Estimates, from a fitted model

For each compound: ML-estimated shear modulus G [GPa]; ML-estimated Debye characteristic temperature [K]; ML-estimated thermal conductivity [W/(m K)]
NiHF3, 35.2 454 3.9
AlAu2, 35.8 211 37
YMn3Be19, 112 849 26
Zr2.09Ni2In0.91, 59 332 16
MnW (Pm-3m), 107 365 24
TaPO4, 52 399 3.9
Fe0.2Mn0.8C0.97, 118 653 10
Mo0.8Ta0.2, 121 409 130
Ta7Au, 83 249 17
YbNbW, 41.6 204 19
K2AlH6N, 15.8 399 2.2
Na2SrP4S12 (P4/nbm), 11.4 240 1.0
Zr0.92Sc0.08O1.9009, 88 578 4.0
SiSe0.6O1.4, 22.2 338 6.3
Al0.8Co6.2568Ni0.0632W0.88, 101 455 20
Rh0.85Mn0.15, 132 453 65
AgInCdSe3, 13.9 168 0.8
TaCr2AsO8, 99 559 4.8
GaS3, 15.2 254 3.1
Ba0.92Dy9.3Sn2.7Pd4, 25.9 196 1.7
Mn0.85Be0.15Te, 16.6 180 2.0
FeGa2.36Tm0.64, 57 324 10
BiP, 22.7 184 7.7
Ti3Au2 (I4/mmm), 55 299 20
Ba0.92Ni4Sb10.08Sn1.92, 42.2 253 11
Ti0.8Ta0.2, 30.5 228 14
S5Sc2SeSr3, 33.5 303 1.6
C2Cl2O, 4.14 179 2.0
Sr6AuH7N4, 28.3 298 1.8
Ti0.91W0.09C, 200 852 31
K10Al3Sb2F25, 15.6 295 0.9
Hf0.83Zr0.17B2, 247 736 100